Estimated by a model fitted to DFT

Crystal	Symmetry	System	Method	Result
polar orthorhombic hafnium dioxide	Pca2₁, no. 29	Cuᵢ-Liᵢ pair	surrogate hybrid DFT (HSE06)	binding energy of the complex (Cuᵢ[-1] + Liᵢ[+1] → (Cuᵢ-Liᵢ)[0], positive = bound) 0.61 eV
3C-SiC	F-43m	Cd on Si's site next to S on Si's site	ML-estimated hybrid DFT (HSE06)	binding energy of the complex (Cd_Si[-1] + S_Si[+2] → (Cd_Si-S_Si)[+1], positive = bound) 1.33 eV